Machine-learning estimates, not calculations

hexagonal La2O3, Cd_La-Zn_La pair
functional: surrogate HSE06
remark: shallow levels aren't counted
transition level above valence band (+2/+1): 0.62 eV

In0.5Ga0.5As, with In and Ga in alternate (001) planes (the real alloy is mostly random), B_Ga-Sc_Ga complex
functional: ML-predicted HSE06
neutral binding energy: 0.06 eV